IrSi (010)/Cu3Au (111) interface by ML-r2SCAN+rVV10 (remark: this method failed a lab check) => work of separation 3.2 J/m²
NiSc2Zr4O12 (P-1), neutral O vacancy, O-rich by ML-r2SCAN meta-GGA => formation energy 5.9 eV